At the ML-r2SCAN with HSE06 band edges level, C on As's site in Sr3(BO3)As (space group P63/mmc) (remark: further charges may be stable) shows a transition level above valence band (0/-1) of 1.67 eV.